ML-r2SCAN meta-GGA predicts that a (11-1)-oriented surface of Pr2Al2Cu (C2/c) has a surface energy of 1.0 J/m2. ML-r2SCAN meta-GGA predicts that a (01-18)-oriented surface of LaTi2C3 (P-3m1) has a surface energy of 0.8 J/m2. ML-r2SCAN meta-GGA predicts that a (110)-oriented surface of BaAg4As2 (P4_2/mnm) has a surface energy of 0.7 J/m2. ML-r2SCAN+rVV10 predicts that a (120)-oriented surface of HfBaS3 (P2_1/c) has a surface energy of 0.7 J/m2. ML-r2SCAN meta-GGA predicts that a (10-1)-oriented surface of SrBiAuTe3 (P2_1/m) has a surface energy of 0.3 J/m2. ML-r2SCAN+U gives a (11-20)-oriented surface of Ge2O3 (P6) a surface energy of 0.6 J/m2. ML-r2SCAN+rVV10 gives a (101)-oriented surface of NaLi3ZrAgSb2 (Pmm2) a surface energy of 0.7 J/m2. ML-r2SCAN meta-GGA gives a (110)-oriented surface of Hf3MoRu2N (Fd-3m) a surface energy of 2.6 J/m2. ML-r2SCAN meta-GGA gives the (11-1) surface of Ta3ScN (Pm) a surface energy of 2.4 J/m2. ML-r2SCAN+rVV10 gives a (100)-oriented surface of SrO3 (Aea2) a surface energy of 0.7 J/m2. ML-r2SCAN meta-GGA predicts that a (110)-oriented surface of MnGe (Pnma) has a surface energy of 1.1 J/m2. ML-r2SCAN meta-GGA gives a (11-1)-oriented surface of C28H26CuN4O6 (P-1) a surface energy of 0.1 J/m2. ML-r2SCAN+rVV10 predicts that a (111)-oriented surface of CaCuSbS3 (Pmn2_1) has a surface energy of 0.6 J/m2. ML-r2SCAN meta-GGA gives a (111)-oriented surface of La4Te4Pt2PbSeS4 (P4/mmm) a surface energy of 0.5 J/m2. ML-r2SCAN meta-GGA gives a (101)-oriented surface of PuPdB2 (Pnma) a surface energy of 1.7 J/m2. ML-r2SCAN meta-GGA predicts that a (104)-oriented surface of Fe5Co2Mg7 (P2/m) has a surface energy of 1.3 J/m2. ML-r2SCAN meta-GGA predicts that a (110)-oriented surface of Bi3GaO (Pm-3m) has a surface energy of 0.2 J/m2. ML-r2SCAN meta-GGA gives a (101)-oriented surface of AlFe4Co2GeRh4 (P4/mmm) a surface energy of 2.3 J/m2. ML-r2SCAN meta-GGA predicts that a (100)-oriented surface of RbNaNb2Te2O12 (C222_1) has a surface energy of 1.0 J/m2. ML-r2SCAN meta-GGA predicts that a (110)-oriented surface of La6Hf4Al3Sn2Ir2 (Cm) has a surface energy of 1.2 J/m2. ML-r2SCAN+rVV10 gives the (100) surface of Sr2Ca2P3 (C2/m) a surface energy of 0.8 J/m2. ML-r2SCAN meta-GGA gives a (100)-oriented surface of Lu4Cu2O7 (P2_1/m) a surface energy of 0.9 J/m2. ML-r2SCAN meta-GGA gives the (11-2) surface of Bi8Zr3Ti5O28 (P1) a surface energy of 0.9 J/m2. ML-r2SCAN meta-GGA gives a (201)-oriented surface of Nb2CoB2 (P4/mbm) a surface energy of 3.0 J/m2.